Q: What does ML-r²SCAN+rVV10 with HSE06 band edges give for InBi(001)/La₄O₄Se₃(110) (remark: this method failed a lab check)?
A: The Schottky barrier height for electrons is 1.18 eV.

Q: What does ML-r²SCAN+rVV10 with HSE06 band edges give for P42/mnm Ti2N(110) on Cmcm Ta3N5(110) (remark: this method failed a lab check)?
A: The Schottky barrier height for electrons is 0.24 eV.

Task: estimate the ML-r²SCAN+rVV10 with HSE06 band edges result for LaRh(010)/tetragonal BaTiO₃(100) (remark: this method failed a lab check).
Answer: Schottky barrier height for electrons 0.13 eV

Q: What does ML-r²SCAN+rVV10 with HSE06 band edges give for AuSn₄(001)/Ho₂O₂Se(0001) (remark: this method failed a lab check; 4f levels left out)?
A: The Schottky barrier height for electrons is 1.56 eV.

Q: What does ML-r²SCAN+rVV10 with HSE06 band edges give for NiSb(101̄1)/InSb(100) (remark: this method failed a lab check)?
A: The Schottky barrier height for electrons is -0.06 eV.

Task: estimate the ML-r²SCAN+rVV10 with HSE06 band edges result for Pt₂B(0001)/K₂HgO₂(110) (remark: this method failed a lab check).
Answer: Schottky barrier height for electrons 0.81 eV

Task: estimate the ML-r²SCAN+rVV10 with HSE06 band edges result for Mo(111)/Bi₂Te₂Se(0001) (remark: this method failed a lab check).
Answer: Schottky barrier height for electrons -0.71 eV

Task: estimate the ML-r²SCAN+rVV10 with HSE06 band edges result for Pmmn CuTe(001) on Pnma LaYO3(100), fit 2 (remark: this method failed a lab check).
Answer: Schottky barrier height for electrons 4.50 eV